Surrogate-model predictions

## 2H-WS2, Cl on the S site paired with substitutional Zn on the W sublattice
surrogate HSE06 results
remark: shallow levels aren't counted
0/-1 thermodynamic level (from VBM): 0.24 eV

## α-quartz GeO2, La on Ge's site next to Si on Ge's site
ML-HSE06 results
binding energy for E_F pinned at the conduction band's bottom: 0.25 eV

## 4H-SiC, B substituting for C paired with a Ta atom occupying a C site
surrogate HSE06 results
remark: shallow levels aren't counted
ε(+2/+1) above the valence band maximum: 0.33 eV

## wurtzite GaN [P63mc], Sr in place of one Ga atom paired with a missing Ga atom
ML-estimated HSE06 results
binding energy with the Fermi level at the valence band's top: 2.69 eV

## diamond cubic elemental silicon [Fd-3m, cubic], vanadium interstitial adjacent to a vanadium interstitial
ML-HSE06 hybrid DFT results
remark: shallow levels aren't counted
transition level above valence band (+2/+1): 0.42 eV

## C [Fd-3m], K on C moving with a neighbouring V_C with charge +1, diamond-cubic
estimated r2SCAN results
kinetic barrier to long-range diffusion: 8.42 eV

## theta-Al2O3 [C2/m], nearest-neighbour configuration of the O_i defect and interstitial F
surrogate HSE06 results
remark: shallow levels aren't counted
0/-1 thermodynamic level (from VBM): 1.9 eV

## β-Ga2O3 [C2/m], N interstitial and Be occupying one Ga site on neighbouring sites
ML-predicted HSE06 results
remark: shallow levels aren't counted
ε(+2/+1) above the valence band maximum: 0.77 eV